Pd2Si (11−21) with a Cu3Au (111) overlayer
functional: ML-r²SCAN+rVV10
remark: this method failed a lab check
work of separation: 2.84 J/m²

PdCoO2 (01−11) with an Al (111) overlayer
functional: ML-r²SCAN+rVV10
remark: this method failed a lab check
work of separation: 3.09 J/m²

BaO-ended BaTiO3 (001) with a RuAl (110) overlayer
functional: ML-r²SCAN+rVV10
remark: this method failed a lab check
work of separation: 0.75 J/m²

corundum-structured In2O3 (11−20) with a Pb (111) overlayer
functional: ML-r²SCAN+rVV10
remark: this method failed a lab check
work of separation: 0.82 J/m²

LaInO3 (001) with a TiAl (101) overlayer
functional: ML-r²SCAN+rVV10
remark: this method failed a lab check
work of separation: 2.79 J/m²

HfGeO4 (001) with a Pd (111) overlayer
functional: ML-r²SCAN+rVV10
remark: this method failed a lab check
work of separation: 1.07 J/m²

Sn-ended SrSnO3 (010) with a Mg (0001) overlayer
functional: ML-r²SCAN+rVV10
remark: this method failed a lab check
work of separation: 2.59 J/m²

YTaO4 (−111) with a Ce (111) overlayer
functional: ML-r²SCAN+rVV10
remark: this method failed a lab check
work of separation: 1.59 J/m²

B-ended Mo2B (001) with a TiAl (101) overlayer
functional: ML-r²SCAN+rVV10
remark: this method failed a lab check
work of separation: 4.39 J/m²

Ti2N (111) with an Au (001) overlayer
functional: ML-r²SCAN+rVV10
remark: this method failed a lab check
work of separation: 2.93 J/m²

YPO4 (100) with a Mo (110) overlayer
functional: ML-r²SCAN+rVV10
remark: this method failed a lab check
work of separation: 1.02 J/m²

Pt(111) on Mg-ended KMgF3(001) (cubic perovskite structure)
functional: ML-r²SCAN+rVV10
remark: this method failed a lab check
work of separation: 0.57 J/m²

CuAu(101) on Nb-ended Nb2AlC(0001) (211 MAX structure)
functional: ML-r²SCAN+rVV10
remark: this method failed a lab check
work of separation: 4.12 J/m²

PdSi (011) with a W (110) overlayer
functional: ML-r²SCAN+rVV10
remark: this method failed a lab check
work of separation: 3.88 J/m²

Nb2C (01−12) with an Ag (001) overlayer
functional: ML-r²SCAN+rVV10
remark: this method failed a lab check
work of separation: 2.54 J/m²

W2B (101) with a W (110) overlayer
functional: ML-r²SCAN+rVV10
remark: this method failed a lab check
work of separation: 5.72 J/m²

BaWO4 (001) with a Pb (001) overlayer
functional: ML-r²SCAN+rVV10
remark: this method failed a lab check
work of separation: 0.30 J/m²

MgF2 (110) with a RuAl (110) overlayer
functional: ML-r²SCAN+rVV10
remark: this method failed a lab check
work of separation: 0.58 J/m²

ZrC (001) with a Mo (110) overlayer
functional: ML-r²SCAN+rVV10
remark: this method failed a lab check
work of separation: 3.44 J/m²

LaAlO3 (11−20) with an Os (0001) overlayer
functional: ML-r²SCAN+rVV10
remark: this method failed a lab check
work of separation: 1.44 J/m²

Al-ended Ti3AlC2 (0001) with a Cu (111) overlayer
functional: ML-r²SCAN+rVV10
remark: this method failed a lab check
work of separation: 3.32 J/m²

TiSi (001) with a Pb (111) overlayer
functional: ML-r²SCAN+rVV10
remark: this method failed a lab check
work of separation: 1.33 J/m²

HfSi (210) with a Hf (0001) overlayer
functional: ML-r²SCAN+rVV10
remark: this method failed a lab check
work of separation: 3.53 J/m²

BaSO4 (001) with an Au (001) overlayer
functional: ML-r²SCAN+rVV10
remark: this method failed a lab check
work of separation: 0.44 J/m²